orthorhombic FeSe$_2$ (iron diselenide) (Pnnm), C dopant on a Se site (C$_{Se}$) / ML-r²SCAN with HSE06 band edges (remark: further charges may be stable) / (+/0) level relative to the valence band maximum: 0.63 eV